Estimates from a network trained on simulations for real and hypothetical materials (not simulated directly).

Formula, Symmetry, Case, Theory, Remark, Ionization potential [eV]
triclinic Sn₁₄Tc₄InO₁₄Br₃, P1̄, (010) slab, ML-r2SCAN+rVV10, -, 5.08
monoclinic Na₂Gd₂O₂Se₃, C2/m, (203̄) slab, ML-r2SCAN, -, 4.53
orthorhombic ordered Mg₀.₄Hg₀.₂Zn₀.₄Se, Cmc2₁, (221) slab, ML-r2SCAN+rVV10, -, 6.12
monoclinic IrNd₂NaO₆, P2₁/c, (110) slab, ML-r2SCAN, 4f levels left out, 3.88
trigonal RbPSe₃, P3₁21, (101̄0) slab, ML-r2SCAN+rVV10, -, 5.04
orthorhombic CClF₃, Cmce, (010) slab, ML-r2SCAN+rVV10, -, 8.50
tetragonal Be₂SeO, P4̄m2, (001) slab, ML-r2SCAN, -, 6.03
triclinic VAgGe₄MoS₁₃, P1̄, (21̄2) slab, ML-r2SCAN+rVV10, -, 5.76